Pt<sub>2</sub>FeAl (Pmmm) by ML-PBEsol + SOC => bulk resistivity at room temperature 14.1 micro-ohm cm
ScRhGa<sub>3</sub> (Pnma) by ML-r2SCAN => bulk resistivity at room temperature 45.4 micro-ohm cm
ScB<sub>4</sub> (P4/mbm) by ML-r2SCAN => bulk resistivity at room temperature 33.3 micro-ohm cm
TiCuSiP (P4/nmm) by ML-r2SCAN => bulk resistivity at room temperature 18.1 micro-ohm cm
Ba<sub>4</sub>InGa<sub>5</sub>Pt<sub>3</sub>Au (P2<sub>1</sub>3) by ML-r2SCAN => bulk resistivity at room temperature 86 micro-ohm cm
CaPd2SnAs (P21/m) by ML-r2SCAN => bulk resistivity at room temperature 32.1 micro-ohm cm
La<sub>4</sub>Zn<sub>3</sub>Cu<sub>3</sub>Ag<sub>2</sub> (Fmmm) by ML-r2SCAN => bulk resistivity at room temperature 75 micro-ohm cm
ZrNbSi<sub>5</sub>B<sub>3</sub> (P-4m2) by ML-r2SCAN => bulk resistivity at room temperature 20.5 micro-ohm cm